Calculated results with some random noise added

bixbyite In₂O₃, migration of the Ga interstitial, q = +3; approximate r²SCAN; migration barrier (in all three dimensions) 1.26 eV